Os(0001) on ThO2(110) (fluorite structure) by ML-r2SCAN+rVV10 (remark: this method failed a lab check) -> contact angle 133 degrees
RuAl(110)/B2O3(01−11) (trigonal boria structure) interface by ML-r2SCAN+rVV10 (remark: this method failed a lab check) -> contact angle 146 degrees